Predictions of a model fitted to DFT for possibly hypothetical materials:

## cerium rhodium silicide Ce3Rh2Si2 [#57]
ML-r²SCAN results
sunlight absorbed by an opaque piece: 44.5 %

## W3Mo3Si4 [Amm2]
ML-r²SCAN results
sunlight absorbed by an opaque piece: 39.1 %

## lanthanum nickel rhodium arsenide La2NiRh3As4 [#115]
ML-r²SCAN results
sunlight absorbed by an opaque piece: 47.6 %

## TiVP2 [P-3m1]
ML-r²SCAN results
sunlight absorbed by an opaque piece: 47.1 %

## hafnium platinum phosphide HfPtP2 [#63]
ML-r²SCAN results
sunlight absorbed by an opaque piece: 46.7 %

## Au12 Si3 Te1 [#123]
ML-r²SCAN results
sunlight absorbed by an opaque piece: 31.0 %

## As3 Ge1 Sb2 Zr6 [#12]
ML-r²SCAN results
sunlight absorbed by an opaque piece: 50.7 %

## intermetallic Ca15In3Ag6Au2 [#194]
ML-r²SCAN results
sunlight absorbed by an opaque piece: 32.0 %